Estimates for ideal, clean interfaces

With ML-estimated r²SCAN+rVV10, we obtain for a W (110) coating on B-terminated YB2 (0001) (aluminium diboride type) (remark: this method has passed no lab check, and failed one on pairs that react) a work of separation of 6.5 J/m².

With ML-estimated r²SCAN+rVV10, we obtain for I41/a CaMoO4(112) on P63/mmc TlInS2(0001) a work of separation of 0.3 J/m².

With ML-estimated r²SCAN+rVV10, we obtain for a Ni (111) coating on Si-terminated V3Si (111) (A15 type) (remark: this method has passed no lab check, and failed one on pairs that react) a work of separation of 4.4 J/m².

With ML-estimated r²SCAN+rVV10, we obtain for the Hf2S (10-10) [P63/mmc]/Nb (110) [Im-3m] interface a work of separation of 3.1 J/m².